Learned estimates of DFT results for real and hypothetical materials (not calculations).

formula, space group, theory, result
SrAu2Ir, R-3m, ML-r2SCAN meta-GGA, smallest principal value of unscreened ħω_p 2.20 eV
W2Zn5Ti10Ta3N5, Cmme, ML-r2SCAN meta-GGA, CIELAB lightness 79.1